Predictions of a model fitted to DFT for known or invented materials

With ML-DFT-HSE06, we obtain for InSbSi₂Te₆ [#146] a predicted band gap of 1.08 eV. With ML-DFT-HSE06, we obtain for SmLaSiO₅ [#69] (remark: 4f levels left out) a predicted band gap of 5.85 eV. With ML-DFT-HSE06, we obtain for PCu3VS4 [P-43m] a predicted band gap of 0.03 eV. Calculations on SnBaNa₂Po₄ [#121] with ML-HSE06+D3 yield a predicted band gap of 0.70 eV. With ML-DFT-HSE06, we obtain for the lithium copper aluminum telluride LiCuAl₂Te₄ [#82] a predicted band gap of 2.58 eV. Calculations on Ba10V5Sb8Se12 [Cmcm] with ML-HSE06 with spin-orbit coupling yield a predicted band gap of 0.22 eV. Calculations on RbSbSe₂ [#166] with ML-DFT-HSE06 yield a predicted band gap of 1.30 eV. With ML-DFT-HSE06, we obtain for Rh₆Pd₂GaAlO₁₄ [#2] a predicted band gap of 1.92 eV. Calculations on CdMg₃KCs₃H₁₂ [#41] with ML-DFT-HSE06 yield a predicted band gap of 3.76 eV. Calculations on the potassium aluminum arsenide K₃Al₂As₃ [#11] with ML-DFT-HSE06 yield a predicted band gap of 2.09 eV. With ML-DFT-HSE06, we obtain for Ba2Cr3FeIr3N3 [Imm2] a predicted band gap of 0.00 eV. Calculations on AsH₄Cl [#129] with ML-DFT-HSE06 yield a predicted band gap of 5.03 eV. Calculations on MgGeF₆ [#225] with ML-DFT-HSE06 yield a predicted band gap of 8.51 eV. Calculations on the cesium potassium thallium bromide CsK₂TlBr₄ [#10] with ML-DFT-HSE06 yield a predicted band gap of 4.62 eV. Calculations on the sodium lead chloride Na₃Pb₂Cl₇ [#8] with ML-DFT-HSE06 yield a predicted band gap of 4.30 eV. Calculations on OsRu₃Ra₁₁LiH₂₄O₃F [#6] with ML-DFT-HSE06 yield a predicted band gap of 2.68 eV. With ML-DFT-HSE06, we obtain for intermetallic Cr₉V₅ [#176] a predicted band gap of 0.00 eV. With ML-DFT-HSE06, we obtain for the calcium yttrium aluminum sulfide Ca₃Y₇AlS₁₅ [#166] a predicted band gap of 2.54 eV. Calculations on InSiSb₃Te₁₂ [#5] with ML-DFT-HSE06 yield a predicted band gap of 0.88 eV. With ML-DFT-HSE06, we obtain for In₄Al₆As₅P₅ [#2] a predicted band gap of 2.01 eV. With ML-DFT-HSE06, we obtain for Sn₆Al₃LuBa₂Te₁₄ [#8] a predicted band gap of 1.26 eV. With ML-DFT-HSE06, we obtain for Cu2Pd3Te4 [Fd-3m] a predicted band gap of 0.00 eV. With ML-DFT-HSE06, we obtain for the cesium vanadium bromide CsV₂Br₈ [#12] a predicted band gap of 0.00 eV. With ML-G0W0 with spin-orbit coupling, we obtain for the rhodium bismuth selenide RhBiSe [#198] a predicted band gap of 0.47 eV.